- Ba0.5Sr0.5TiO3/KNbO3 on SrTiO3(001): an ML model of a dielectric-dependent hybrid+SOC (remark: this method failed a lab check) conduction band offset of KNbO3 with respect to Ba0.5Sr0.5TiO3 -0.6 eV